Estimated by a model fitted to DFT

compound & theory & remark & W$_{sep}$ [J/m^2] \\
\hline
Pnnm Bi2O2S(021) on P-3m1 Pr2O2S(0001) & estimated r2SCAN+rVV10 & - & 0.69 \\
ScAlN$_2$(110) [wurtzite (10-10)] deposited on ScAlCO(01$\bar{1}$2) & estimated r2SCAN+rVV10 & - & 1.71 \\
I4/m Ta4N5(001) on P-31m CdAs2O6(10-12) & estimated r2SCAN+rVV10 & this method failed a lab check: work of separation & 2.37 \\
YGe(001) deposited on PtCoO$_2$(0001) & estimated r2SCAN+rVV10 & - & 4.73 \\
CoPt(001) deposited on PbSe(100) & estimated r2SCAN+rVV10 & this method failed a lab check: work of separation & 2.03 \\
Po(100) deposited on Y$_6$WO$_{12}$(10$\bar{1}$1) & estimated r2SCAN+rVV10 & this method failed a lab check: work of separation & 0.72 \\
Ca$_2$SiO$_4$(110) deposited on Te$_3$SeO$_8$(001) & estimated r2SCAN+rVV10 & - & 0.68 \\
ThSe(100) deposited on CrN(100) & estimated r2SCAN+rVV10 & this method failed a lab check: work of separation & 1.19 \\
Im-3m Ir3Ge7(110) on P63/mmc Cr2AlC(0001) & estimated r2SCAN+rVV10 & - & 4 \\
RbTmO$_2$(0001) deposited on TbPO$_4$(100) & estimated r2SCAN+rVV10 & - & 0.47 \\
BaCu$_2$S$_2$(100) deposited on LaOCl(001) & estimated r2SCAN+rVV10 & - & 0.49 \\
MgPd(100) deposited on Hf$_2$S(0001) & estimated r2SCAN+rVV10 & - & 4.21 \\